Values estimated by a neural network for possibly hypothetical materials (not simulated directly):

[ML-DFT (r2SCAN)] SrCI (#164), (0001) surface: ionization potential = 6.98 eV
[ML-r²SCAN+U+rVV10] WGeO5 (#85), (0 0 1) surface: ionization potential = 9.15 eV
[ML-DFT (r2SCAN)] Ba10Ga3Bi3Ir2O26 (#166), (10-14) surface: ionization potential = 3.82 eV
[ML-r²SCAN+rVV10] FrSbS3 (#4), (0 1 1) surface: ionization potential = 4.86 eV
[ML-DFT (r2SCAN)] Pb2ScSbO6 (lead scandium antimonate) (#15), (1 1 0) surface: ionization potential = 5.45 eV
[ML-DFT (r2SCAN)] Li4VN3 (#73), (1 1 1) surface: ionization potential = 3.55 eV
[ML-DFT (r2SCAN)] InZr3N5 (#55), (1 0 0) surface: ionization potential = 5.01 eV
[ML-r²SCAN+rVV10] KV2O4(IO3)3 (#46), (2 1 1) surface: ionization potential = 7.23 eV
[ML-DFT (r2SCAN)] GaRhSb2O8 (#44), (0 0 1) surface: ionization potential = 6.65 eV
[ML-DFT (r2SCAN)] Sc(SH)2Br (P21/m), (30-1) surface: ionization potential = 6.48 eV
[ML-DFT (r2SCAN)] SrTiUO6 (#149), (0001) surface: ionization potential = 4.81 eV
[ML-r²SCAN+rVV10] ordered Ba0.25Sr0.75Te (#148), (10-14) surface: ionization potential = 4.70 eV